crystal & theory & remark & material density [g/cm³] \\
\hline
amorphous Bi49Zn42Hf9 oxide & ML-r2SCAN+rVV10 & a learned potential made the glass & 7.82 \\
melt-quenched amorphous Fe$_{48}$Co$_{42}$Zr$_{10}$ & ML-r2SCAN & a learned potential made the glass & 8.00 \\
melt-quenched amorphous Zr$_{55}$Sc$_{21}$Si$_{19}$Cu$_{5}$ & ML-r2SCAN & a learned potential made the glass & 5.42 \\
glassy Al$_{0.57}$Y$_{0.43}$O$_{0.77}$N$_{0.49}$ & ML-r2SCAN+rVV10 & a learned potential made the glass & 4.11 \\
amorphous Ta48Ti41Bi11 oxide & ML-r2SCAN+rVV10 & a learned potential made the glass & 6.56 \\
glassy La$_{2}$O$_{3}$-SiO$_{2}$-SnO$_{2}$-ZnO (24.2 mol% SnO$_{2}$, 21.2 mol% La$_{2}$O$_{3}$ and 14.5 mol% ZnO, balance SiO$_{2}$) & ML-r2SCAN+rVV10 & a learned potential made the glass & 5.13 \\
glassy In$_{2}$O$_{3}$-SrO-Ga$_{2}$O$_{3}$-HfO$_{2}$ (14 mol% SrO, 10.5 mol% HfO$_{2}$ and 7 mol% Ga$_{2}$O$_{3}$, balance In$_{2}$O$_{3}$) & ML-r2SCAN+rVV10 & a learned potential made the glass & 6.74 \\
glassy As$_{73}$Ge$_{27}$ & ML-r2SCAN+rVV10 & a learned potential made the glass & 4.89 \\